Formula & Symmetry & Method & Remark & Result \\
\hline
a-Ge20Sb48Se32 (at.%) & - & ML-r2SCAN with HSE06's shift & a learned potential made the glass; this method failed a lab check & estimated Tauc gap 0.37 eV \\
a-In2O3–Ga2O3–SnO2 (52.3 mol% In2O3, 31.2 mol% Ga2O3, 16.5 mol% SnO2) & - & ML-r2SCAN+rVV10 & a learned potential made the glass & density 6.38 g/cm³ \\
Nb3Ge on GaN(000-1) & - & ML-r2SCAN with HSE06 band edges & this method failed a lab check & electron barrier 0.82 eV \\
SrSnO3/KTaO3 heterostructure on a (001) BaSnO3 substrate & - & an ML model of a dielectric-dependent hybrid with spin–orbit coupling & this method failed a lab check & hole barrier from the first layer into the second -0.53 eV \\
(130)-oriented CsLa2CuS4 surface & Cmcm & ML-r2SCAN+rVV10 & - & surface energy 0.56 J/m2 \\
Ga2MgZn & F-43m & ML-DFT (r2SCAN) & - & shear modulus 12.3 GPa \\
GaSb0.75As0.25/Al0.25In0.75As heterostructure on a (001) GaAs substrate & - & ML-HSE06 with spin–orbit coupling & this method failed a lab check & hole barrier from the first layer into the second 0.79 eV \\
La2ZrS5 & Pnma & ML-DFT (r2SCAN) & without LO-TO splitting & top optical phonon 346 cm-1 \\
Al9Zn8Ag2Au2 & C2/m & ML-DFT (r2SCAN) & - & plasma frequency 5.77 eV \\
Pb3Bi4Te6 & R-3m & ML-r2SCAN+rVV10 & - & bulk modulus 37.2 GPa \\
Al0.75Ga0.25As0.5625P0.4375/In0.1875Al0.8125As0.625Sb0.375 heterostructure on a (110) InP substrate & - & ML-HSE06 with spin–orbit coupling & this method failed a lab check & electron barrier from the first layer into the second 0.42 eV \\
amorphous Pb40Zr31Ta21Bi8 oxide & - & ML-r2SCAN+rVV10 & a learned potential made the glass & density 7.38 g/cm³ \\